V-Mo-Ir compound VMo2Ir3 (Pmmm), (111) surface by ML-r²SCAN => work function 4.72 eV